{"formula": "BaZnSnSb4O14", "sg": "P-1, triclinic", "xc": "ML-r²SCAN", "electron effective mass m* [m0]": 0.35}
{"formula": "thallium vanadium molybdenum oxide (TlVMo2O8)", "sg": "P-3m1, trigonal", "xc": "ML-r²SCAN+U", "electron effective mass m* [m0]": 9.6}